- tetragonal BiO2PaSr (P4mm), neutral missing oxygen atom (VO), O-rich regime: ML-DFT-r2SCAN ΔE_f 6.46 eV
- cubic AlKTe2 (P213): ML-r²SCAN+rVV10 (remark: without LO-TO splitting) ω_max(Γ) 355 1/cm
- BaTi3Ga5 (P21/m), (011) surface: ML-RPBE E_ads(H) from RPBE -0.48 eV
- hexagonal V2Zr (P63/mmc), (11-20) surface plane: ML-DFT-r2SCAN WF 3.70 eV
- P63/mmc LaSeF (0001)/Cmmm BiTi8O7 (010): ML-r²SCAN+rVV10 (remark: this method failed a lab check) work of interfacial separation 1.03 J/m²
- P4/mbm RbAlF4 (100)/R-3c InF3 (10-14): ML-r²SCAN+rVV10 (remark: this method failed a lab check) work of interfacial separation 1.06 J/m²
- Os (0001)–ML Bi2Se3 interface: ML-r²SCAN+rVV10 with HSE06 band edges (remark: this method failed a lab check) electron Schottky barrier -0.65 eV
- orthorhombic BaGe3 (Cmcm): ML-DFT-r2SCAN α_V/3 at 300 K 20.3 ×10⁻⁶ K⁻¹
- ScB12/Si (111) Schottky junction: ML-r²SCAN with HSE06 band edges (remark: this method failed a lab check) electron Schottky barrier 0.42 eV
- tetragonal Ag2CuF4 (I4/mmm), (101) surface plane, from the bulk band edges: ML-r²SCAN+U ionization potential (IP) 6.38 eV
- orthorhombic BaGeSe4Tl2 (I222): ML-r²SCAN+rVV10 (remark: without LO-TO splitting) ω_max(Γ) 265 1/cm
- glassy Ge–Sb–S (30 at.% Ge, 40 at.% Sb and 30 at.% S): an ML model of a learned potential density ρ 4.78 g/cm³